ML estimates for materials that may not exist (not calculations)

With ML-r2SCAN+rVV10, we obtain for non-crystalline Y<sub>0.51</sub>La<sub>0.49</sub>O<sub>1.5</sub> (remark: a learned potential made the glass) a Young's modulus of 89 GPa.
Calculations on amorphous Zn33As13Se49S5 with ML-r2SCAN+rVV10 (remark: a learned potential made the glass) yield a Young's modulus of 30.4 GPa.
Calculations on non-crystalline Bi<sub>31</sub>Ga<sub>33</sub>Te<sub>36</sub> with ML-r2SCAN+rVV10 (remark: a learned potential made the glass) yield a Young's modulus of 33.5 GPa.
With ML-r2SCAN+rVV10, we obtain for non-crystalline Zn<sub>0.74</sub>In<sub>0.16</sub>Ge<sub>0.1</sub>O<sub>1.18</sub> (remark: a learned potential made the glass) a Young's modulus of 92 GPa.
With ML-r2SCAN+rVV10, we obtain for non-crystalline Si<sub>0.74</sub>Zr<sub>0.26</sub>O<sub>2</sub> (remark: a learned potential made the glass) a Young's modulus of 68 GPa.
With ML-r2SCAN+rVV10, we obtain for non-crystalline Al<sub>26</sub>Ge<sub>14</sub>Se<sub>60</sub> (remark: a learned potential made the glass) a Young's modulus of 32.0 GPa.
Calculations on non-crystalline AlHfO<sub>x</sub>N<sub>y</sub> (Al:Hf = 56:44, O:N = 34:66) with ML-r2SCAN+rVV10 (remark: a learned potential made the glass) yield a Young's modulus of 179 GPa.
Calculations on non-crystalline Ta<sub>0.94</sub>Ti<sub>0.06</sub>O<sub>2.47</sub> with ML-r2SCAN+rVV10 (remark: a learned potential made the glass) yield a Young's modulus of 93 GPa.
Calculations on amorphous Hf53Ge41S6 with ML-r2SCAN+rVV10 (remark: a learned potential made the glass) yield a Young's modulus of 118 GPa.
With ML-r2SCAN+rVV10, we obtain for non-crystalline Ta<sub>0.49</sub>Mg<sub>0.3</sub>Hf<sub>0.13</sub>Zr<sub>0.08</sub>O<sub>1.945</sub> (remark: a learned potential made the glass) a Young's modulus of 113 GPa.
With ML-r2SCAN+rVV10, we obtain for amorphous B38W32Si30 oxide (remark: a learned potential made the glass) a Young's modulus of 37.3 GPa.
Calculations on non-crystalline Bi<sub>0.54</sub>Nb<sub>0.23</sub>Sc<sub>0.12</sub>W<sub>0.11</sub>O<sub>1.895</sub> with ML-r2SCAN+rVV10 (remark: a learned potential made the glass) yield a Young's modulus of 56 GPa.
With ML-r2SCAN+rVV10, we obtain for non-crystalline Zn<sub>0.6</sub>Al<sub>0.2</sub>W<sub>0.2</sub>O<sub>1.5</sub> (remark: a learned potential made the glass) a Young's modulus of 77 GPa.
With ML-r2SCAN+rVV10, we obtain for non-crystalline In<sub>0.53</sub>Si<sub>0.24</sub>W<sub>0.14</sub>Sn<sub>0.09</sub>O<sub>1.875</sub> (remark: a learned potential made the glass) a Young's modulus of 86 GPa.
With ML-r2SCAN+rVV10, we obtain for non-crystalline Al<sub>0.66</sub>Y<sub>0.23</sub>Hf<sub>0.11</sub>O<sub>1.555</sub> (remark: a learned potential made the glass) a Young's modulus of 137 GPa.
Calculations on non-crystalline Ge<sub>54</sub>Se<sub>14</sub>Te<sub>32</sub> with ML-r2SCAN+rVV10 (remark: a learned potential made the glass) yield a Young's modulus of 33.2 GPa.
Calculations on non-crystalline Si<sub>0.69</sub>N<sub>0.23</sub>C<sub>0.08</sub> (mass density 2.488 g cm⁻³) with ML-r2SCAN+rVV10 (remark: a learned potential made the glass) yield a Young's modulus of 153 GPa.
With ML-r2SCAN+rVV10, we obtain for non-crystalline Al<sub>0.5</sub>La<sub>0.27</sub>Si<sub>0.23</sub>O<sub>1.615</sub> (remark: a learned potential made the glass) a Young's modulus of 94 GPa.
With ML-r2SCAN+rVV10, we obtain for non-crystalline Si<sub>0.76</sub>P<sub>0.18</sub>Ge<sub>0.06</sub>O<sub>2.09</sub> (remark: a learned potential made the glass) a Young's modulus of 61 GPa.
Calculations on amorphous Ta45Al28Ti27 oxide with ML-r2SCAN+rVV10 (remark: a learned potential made the glass) yield a Young's modulus of 107 GPa.
With ML-r2SCAN+rVV10, we obtain for non-crystalline N<sub>17</sub>P<sub>70</sub>Si<sub>13</sub> (mass density 2.820 g cm⁻³) (remark: a learned potential made the glass) a Young's modulus of 130 GPa.
With ML-r2SCAN+rVV10, we obtain for non-crystalline Zn<sub>0.84</sub>Hf<sub>0.16</sub>O<sub>1.16</sub> (remark: a learned potential made the glass) a Young's modulus of 97 GPa.
Calculations on amorphous Fe86B11Al3 with ML-DFT (r2SCAN) (remark: a learned potential made the glass; the modulus is about 15% above a fully relaxed glass's) yield a Young's modulus of 154 GPa.
With ML-r2SCAN+rVV10, we obtain for non-crystalline Ge<sub>44</sub>Se<sub>23</sub>Te<sub>33</sub> (remark: a learned potential made the glass) a Young's modulus of 25.7 GPa.